Learned estimates of DFT results for materials that may not exist (not calculations):

ML-DFT-r2SCAN gives Ga17O21P3 (#1) a κL,min of 1.23 W m-1 K-1.

ML-DFT-r2SCAN gives SnIn2Ni3 (#51) (remark: probably metallic, and in good metals electrons carry most of the heat) a κL,min of 0.84 W m-1 K-1.

ML-r2SCAN+rVV10 gives CrTa2Se6 (#12) (remark: probably metallic, and in good metals electrons carry most of the heat) a κL,min of 0.440 W m-1 K-1.

ML-DFT-r2SCAN predicts that Si8Ge3PSe4 (#164) has a κL,min of 0.681 W m-1 K-1.

ML-DFT-r2SCAN predicts that Au2Sn12Ag4Cu9ZrK6 (#115) (remark: probably metallic, and in good metals electrons carry most of the heat) has a κL,min of 0.482 W m-1 K-1.

ML-DFT-r2SCAN predicts that Fe2Mg5 (#12) (remark: probably metallic, and in good metals electrons carry most of the heat) has a κL,min of 0.93 W m-1 K-1.

ML-DFT-r2SCAN predicts that Ti5CN4 (R-3m) (remark: probably metallic, and in good metals electrons carry most of the heat) has a κL,min of 2.80 W m-1 K-1.

ML-DFT-r2SCAN gives Pt6AgNi2Ga2La3 (#12) (remark: probably metallic, and in good metals electrons carry most of the heat) a κL,min of 0.589 W m-1 K-1.

ML-DFT-r2SCAN predicts that Cu2ZrLa (#123) (remark: probably metallic, and in good metals electrons carry most of the heat) has a κL,min of 0.613 W m-1 K-1.

ML-DFT-r2SCAN gives GaAu3Y4 (#187) (remark: probably metallic, and in good metals electrons carry most of the heat) a κL,min of 0.482 W m-1 K-1.

ML-r2SCAN+U gives Fe2AgS3O12 (#2) a κL,min of 1.18 W m-1 K-1.

ML-DFT-r2SCAN gives RhSr3Ca (#221) (remark: probably metallic, and in good metals electrons carry most of the heat) a κL,min of 0.329 W m-1 K-1.

ML-DFT-r2SCAN predicts that Zn2AgLa8 (#12) (remark: probably metallic, and in good metals electrons carry most of the heat) has a κL,min of 0.315 W m-1 K-1.

ML-DFT-r2SCAN predicts that Mg3Zr15Sb4Mo2 (R-3) (remark: probably metallic, and in good metals electrons carry most of the heat) has a κL,min of 0.709 W m-1 K-1.

ML-r2SCAN+rVV10 gives C4H6ZnN6O8P2 (#14) a κL,min of 1.19 W m-1 K-1.

ML-r2SCAN+U+rVV10 gives CeBaCl5 (#15) a κL,min of 0.484 W m-1 K-1.